ML-DFT-r2SCAN gives amorphous Sb68Al18La14 oxide (remark: a learned potential made the glass) a formation energy of -2.24 eV atom⁻¹.
ML-DFT-r2SCAN gives La₂Mg₂Pt (space group P4/mmm) a K0 of 48.8 GPa.
ML-DFT-r2SCAN gives amorphous La69Zr13Al9Co9 oxide (remark: a learned potential made the glass) a static relative permittivity εr of 24.1.
ML-DFT-r2SCAN gives Cu₉Cd₃SiBi₃Se₁₃ (space group R3) a K0 of 58 GPa.
ML-r2SCAN+rVV10 gives a neutral S vacancy defect (VS) in Cs₅U₂S₄ICl₈ (space group Immm) (sulfur-rich environment) an E_f of 0.63 eV.
ML-r2SCAN+rVV10 with HSE06 band edges gives Fm3̄m Al(100)/Pnma NdBO₃(101) (remark: this method failed a lab check; 4f levels left out) an n-type SBH of 2.42 eV.
ML-DFT-r2SCAN predicts that HfB7Te12S6 (space group Cc) has a static k value of 9.4.
ML-r2SCAN with HSE06 band edges predicts that a Li-for-Ti substitution (LiTi) in Ti₃Fe₃AlSb₃ (space group Imm2) (defect formation energy minimized over growth conditions) (remark: further charges may be stable) has a defect formation energy with EF halfway between the VBM and CBM of 0.70 eV.